{"compound": "PbZrO3/KTa0.5Sb0.5O3 on Ba0.5Pb0.5TiO3(001)", "method": "an ML model of a dielectric-dependent hybrid + SOC", "remark": "this method failed a lab check", "electron barrier from the first layer into the second [eV]": 0.47}
{"compound": "Ba₀.₅Sr₀.₅Sn₀.₅Ti₀.₅O₃–silver tantalate heterointerface, coherently strained to (001)-oriented SrHfO₃", "method": "an ML model of a dielectric-dependent hybrid + SOC", "remark": "this method failed a lab check", "electron barrier from the first layer into the second [eV]": -0.83}
{"compound": "β-Al₁.₅In₀.₂₅Ga₀.₂₅O₃–β-Al₀.₂₅In₀.₂₅Ga₁.₅O₃ heterointerface, coherently strained to (010)-oriented β-Ga₂O₃", "method": "an ML model of a dielectric-dependent hybrid + SOC", "remark": "this method failed a lab check", "electron barrier from the first layer into the second [eV]": -0.97}
{"compound": "β-Al₀.₅Ga₁.₅O₃–β-Al₀.₇₅In₀.₂₅GaO₃ heterointerface, coherently strained to (−201)-oriented β-In₂O₃", "method": "an ML model of a dielectric-dependent hybrid + SOC", "remark": "this method failed a lab check", "electron barrier from the first layer into the second [eV]": 0.21}
{"compound": "β-AlIn₀.₂₅Ga₀.₇₅O₃–β-Al₀.₅In₀.₂₅Ga₁.₂₅O₃ heterointerface, coherently strained to (010)-oriented β-Al₁.₂₅Ga₀.₇₅O₃", "method": "an ML model of a dielectric-dependent hybrid + SOC", "remark": "this method failed a lab check", "electron barrier from the first layer into the second [eV]": -0.42}
{"compound": "β-In₀.₂₅Ga₁.₇₅O₃–β-In₀.₅Ga₁.₅O₃ heterointerface, coherently strained to (−201)-oriented β-Al₀.₇₅Ga₁.₂₅O₃", "method": "an ML model of a dielectric-dependent hybrid + SOC", "remark": "this method failed a lab check", "electron barrier from the first layer into the second [eV]": -0.16}
{"compound": "Ba₀.₅Pb₀.₅ZrO₃–La₀.₅Y₀.₅ScO₃ heterointerface, coherently strained to (001)-oriented BaSn₀.₅Ge₀.₅O₃", "method": "an ML model of a dielectric-dependent hybrid + SOC", "remark": "this method failed a lab check", "electron barrier from the first layer into the second [eV]": 1.62}
{"compound": "strontium hafnate–BaSn₀.₂₅Ti₀.₇₅O₃ heterointerface, coherently strained to (001)-oriented BaTiO₃", "method": "an ML model of a dielectric-dependent hybrid + SOC", "remark": "this method failed a lab check", "electron barrier from the first layer into the second [eV]": -2.39}
{"compound": "β-In₀.₂₅Ga₁.₇₅O₃–β-Al₀.₇₅Ga₁.₂₅O₃ heterointerface, coherently strained to (−201)-oriented β-Al₁.₅Ga₀.₅O₃", "method": "an ML model of a dielectric-dependent hybrid + SOC", "remark": "this method failed a lab check", "electron barrier from the first layer into the second [eV]": 0.79}
{"compound": "lanthanum aluminate–PbSn₀.₂₅Ti₀.₇₅O₃ heterointerface, coherently strained to (001)-oriented CaTiO₃", "method": "an ML model of a dielectric-dependent hybrid + SOC", "remark": "this method failed a lab check", "electron barrier from the first layer into the second [eV]": -2.02}
{"compound": "SrHfO3/BaZr0.5Sn0.5O3 on Sr0.5Pb0.5HfO3(001)", "method": "an ML model of a dielectric-dependent hybrid + SOC", "remark": "this method failed a lab check", "electron barrier from the first layer into the second [eV]": 0.20}
{"compound": "β-AlIn0.5Ga0.5O3/β-AlIn0.25Ga0.75O3 on β-In0.25Ga1.75O3(−201)", "method": "an ML model of a dielectric-dependent hybrid + SOC", "remark": "this method failed a lab check", "electron barrier from the first layer into the second [eV]": 0.24}